formula; space group; system; theory; remark; result
PbTi0.25Ge0.75O3/BiInO3 on YInO3(001); -; -; an ML model of a dielectric-dependent hybrid+SOC; this method failed a lab check; electron barrier from the first layer into the second 0.91 eV
orthorhombic BaSrBiN2; Pmmm; neutral nitrogen vacancy (VN), N-rich limit; ML-r2SCAN; -; defect formation energy 0.50 eV
Cr9Sb8Te8Pd3; Pnma; -; ML-r2SCAN; -; estimated band gap 0.00 eV
Fm-3m Ag(110) on P-3m1 SrZn2P2(0001); -; -; ML-r2SCAN+rVV10 with HSE06 band edges; this method failed a lab check; electron barrier 0.78 eV
tetragonal Ba2HfCu3In4; P-4m2; -; ML-r2SCAN; -; plasma frequency 3.20 eV
cubic HgCd7Te8; F-43m; -; ML-r2SCAN+rVV10; -; bulk modulus 42.2 GPa
film of Sc3InN (111) on Pt2B (0001); -; -; ML-r2SCAN+rVV10; this method failed a lab check; work of separation 4.47 J/m²
rhombohedral Hf8Tl2C7; R-3m; -; ML-r2SCAN; -; plasma frequency 3.37 eV
cubic NiInBe4S8; F-43m; -; ML-r2SCAN; -; energy of formation -0.78 eV/atom
monoclinic Na2InSe3; C2/m; arsenic-on-selenium substitution (AsSe), at the allowed chemical potentials that minimize its formation energy; ML-r2SCAN with HSE06 band edges; further charges may be stable; formation energy with Fermi level in mid gap 1.29 eV
β-Al1.5In0.25Ga0.25O3–β-AlInxGa1−xO3 (x = 0.25) heterointerface on β-Al1.25Ga0.75O3(001); -; -; an ML model of a dielectric-dependent hybrid+SOC; this method failed a lab check; hole barrier from the first layer into the second -0.16 eV
tetragonal RbInO2; I-42d; -; ML-r2SCAN; -; mean electron mass 0.36 m_e
Pnma PtSi(100) on Pm-3m BaSnO3(100); -; -; ML-r2SCAN+rVV10; this method failed a lab check; work of separation 2.50 J/m²
cubic Ba4PdSe3; Pm-3m; arsenic-on-selenium substitution (AsSe); ML-HSE06; further charges may be stable; transition level above valence band (0/-1) 0.87 eV
silver; -; single silicon impurity atom; ML-r2SCAN; -; heat of solution from its element 0.88 eV
orthorhombic NdPS; Pnma; chlorine-on-sulfur substitution (ClS); ML-DD-RSH-CAM; "further charges may be stable; 4f levels left out"; transition level above valence band (+1/0) 0.73 eV
amorphous Sc0.9Zr0.1O1.55 on monolayer WSe2; -; -; ML-r2SCAN with hybrid band edges; "a learned potential made the glass; this method failed a lab check"; electron barrier 1.93 eV
trigonal BaLuSi7N11; P-3c1; -; ML-HSE06; -; estimated band gap 4.75 eV
La6PtAg; I4/mmm; -; ML-r2SCAN; -; estimated band gap 0.00 eV
Al0.0625Ga0.9375P0.1875Sb0.8125–Al0.375Ga0.625As0.0625Sb0.9375 heterointerface on InAs(001); -; -; ML-HSE06+SOC; this method failed a lab check; electron barrier from the first layer into the second 0.38 eV
Os (0001) bonded to quartz-type GeO2 (0001); -; -; ML-r2SCAN+rVV10 with HSE06 band edges; -; electron barrier 0.94 eV
orthorhombic Ru2VGa; Cmcm; (110) face; ML-r2SCAN; -; work function 4.58 eV
BiAlxGa1−xO3 (x = 0.75)–KNbO3 heterointerface on SrTiO3(001); -; -; an ML model of a dielectric-dependent hybrid+SOC; this method failed a lab check; hole barrier from the first layer into the second 0.68 eV
glassy Hf-H (8 at.% H, balance Hf, ρ = 3.455 g/cm³); -; -; ML-r2SCAN+rVV10; a learned potential made the glass; formation energy 0.30 eV/atom